Estimates from a network trained on simulations for real and hypothetical materials (not first-principles results)

* In(101)–fluorite-type SrF2(110) interface: ML-r2SCAN+rVV10 with HSE06 band edges barrier height Φ_Bn 3.3 eV